# A fitted model's guesses for known or invented materials (not simulated directly)

Crystal & Symmetry & System & Theory & Result \\
\hline
BaMnO$_{3}$ (barium manganite) & Pnma & (0 0 1) facet & ML-BEEF-vdW, on RPBE's structures & ΔE$_{ads}$ of H* (DFT, BEEF-vdW) -0.69 eV \\
YMn6In6 & #191 & (0001) surface & ML-RPBE & E$_{ad}$ of O using RPBE -0.83 eV \\
Ni$_{5}$SnSb(1 1 2) & P4/mmm & - & an ML model of the study of adsorption in HSE06+D4 (starting from r2SCAN's structures) & adsorption energy of chlorine from HSE06 with the D4 dispersion correction -1.46 eV \\
PrBi2CuO4Br2 & Cccm & (010) surface & ML-RPBE & CO adsorption energy (RPBE) -0.60 eV \\
As2S & Pbcm & (001) surface & ML-r²SCAN & E$_{ads}$(H) from r2SCAN 0.80 eV \\
Sc4Mn3In & P4/mmm & (112) surface & an ML model of the study of adsorption in HSE06+D4 (starting from r2SCAN's structures) & adsorption energy of chlorine from HSE06 with the D4 dispersion correction -2.97 eV \\
Zr$_{3}$P$_{2}$(0 0 1) & I4/mmm & - & an ML model of the study of adsorption in HSE06+D4 (starting from r2SCAN's structures) & ΔE$_{ads}$(CO) at the HSE06-D4 level -1.37 eV \\
ordered SnSe$_{0.0625}$S$_{1.9375}$(11-20) & R3m & - & an ML model of the study of adsorption in HSE06 (starting from r2SCAN's structures) & energy of adsorption of OH from the Heyd–Scuseria–Ernzerhof (HSE06) functional 0.57 eV \\
La$_{2}$Cu$_{6}$P$_{3}$(10-10) & P-62m & - & ML-RPBE & E$_{ad}$ of N using RPBE -0.09 eV \\
Hf4S & R-3 & (11-26) surface & ML-RPBE & E$_{ad}$ of H using RPBE -1.10 eV \\
Mn$_{2}$Co$_{10}$Te$_{8}$Ir$_{3}$O$_{12}$(0 4 1) & C222$_{1}$ & - & ML-RPBE & OH adsorption energy (RPBE) 0.07 eV \\
CsZr$_{2}$As$_{3}$(0001) & R-3m & - & ML-RPBE & CH$_{3}$ adsorption energy (RPBE) 1.13 eV \\
Zr2Mo2Si3 & C2/m & (31-1) surface & an ML model of the study of adsorption in HSE06 (starting from r2SCAN's structures) & H adsorption energy (HSE06) -1.10 eV \\
GeAsSe(1 0 0) & C2/m & - & an ML model of the study of adsorption in HSE06 (starting from r2SCAN+rVV10's structures) & O adsorption energy (HSE06) 1.76 eV \\
Mg$_{5}$Zn$_{2}$(1 1 1) & C2/c & - & ML-r²SCAN & CO adsorption energy (r2SCAN) -0.70 eV \\
Ti$_{2}$ReFe(1 1 3) & P4/mmm & - & an ML model of the study of adsorption in HSE06 (starting from r2SCAN's structures) & S adsorption energy (HSE06) -3.50 eV \\